Values estimated by a neural network for possibly hypothetical materials

| Formula | Space group | Case | Method | Remark | Result |
|---|---|---|---|---|---|
| cubic GeTe(100)/rhombohedral Al2O3(0001) | - | - | ML-r²SCAN+rVV10 | this method failed a lab check | work of separation 0.66 J/m² |
| BaSnO3/CaHfO3 on KTaO3(001) | - | - | an ML model of a dielectric-dependent hybrid + SOC | this method failed a lab check | electron barrier from the first layer into the second 3.32 eV |
| AuCuLu2O4 | P-6m2, hexagonal | - | ML-HSE06 | - | electronic permittivity 4.55 |
| Ta(110)/Li3NbO4(110) interface | - | - | ML-r²SCAN+rVV10 with HSE06 band edges | this method failed a lab check | electron barrier 0.88 eV |
| bilayer V2PdSe6 | - | - | ML-r²SCAN+rVV10 | this method failed a lab check | work of separation 0.378 J/m² |
| RbLi2YBr6 | R-3 | - | ML-r²SCAN+rVV10 | - | energy of formation -1.96 eV/atom |
| Na2Ga(NH2)F4 | P21 | (101) surface | ML-r2SCAN | - | surface energy 0.34 J/m2 |
| 1L ZrNCl in contact with ZrSiSe | - | - | ML-r²SCAN+rVV10 | - | unrelaxed work of separation 0.23 J/m² |
| Ag6MgGe | P4/mmm, tetragonal | - | ML-r2SCAN | - | shear modulus 21.9 GPa |
| amorphous Zr62Ti18La12Hf8 oxide | - | - | ML-r²SCAN+rVV10 | a learned potential made the glass | density 5.70 g/cm³ |
| face-centered tetragonal In | - | isolated Pt solute atom | ML-r2SCAN | - | heat of solution from its element -0.41 eV |
| SmTe3 | Cmcm, orthorhombic | pair of Sm_Te and Te_Sm antisite defects, charge: 0 | ML-r²SCAN+rVV10 | - | energy to exchange two nearby atoms 2.06 eV |
| TiS2 | R-3m, rhombohedral | Al_Ti | ML-DD-RSH-CAM | further charges may be stable | transition level above valence band (0/-1) 0.00 eV |
| BeCN2 | I-4m2 | Li on Be's site | ML-r²SCAN with HSE06 band edges | further charges may be stable | transition level above valence band (0/-1) 0.88 eV |
| Ia-3 Tm2O3(110) on P2/c InTaO4(11-1) | - | - | ML-r²SCAN+rVV10 with HSE06 band edges | 4f levels left out | valence offset (film less substrate) 0.42 eV |
| amorphous Al68Nb19Hf13 oxide | - | - | ML-r²SCAN+rVV10 | a learned potential made the glass | Young's modulus 144 GPa |